Estimated by a model fitted to DFT

| crystal | symmetry | system | method | remark | result |
|---|---|---|---|---|---|
| diamond-cubic Ge | Fd-3m | single P atom replacing Ge paired with Cl on the Ge sublattice at nearest-neighbour distance | surrogate HSE06 | - | binding energy evaluated at mid-gap 0.84 eV |
| monoclinic ZrO2 | - | nearest-neighbour pair of one Sn atom in place of a host Zr atom and the Cr_i defect | ML-predicted HSE06 | - | binding energy (positive if they attract) (Sn_Zr(-2) + Cr_i(0) → Sn_Zr–Cr_i(-2)) 0.47 eV |
| bulk 2H-WSe2 | - | Sc on the W sublattice and a single Br atom replacing Se on neighbouring sites | ML-HSE06 | - | pair binding energy for a Fermi level at the conduction band's bottom 1.19 eV |
| α-quartz SiO2 | P3221 | N_i-O_i complex | ML-estimated HSE06 | shallow levels aren't counted | transition level above valence band (0/-1) 4.05 eV |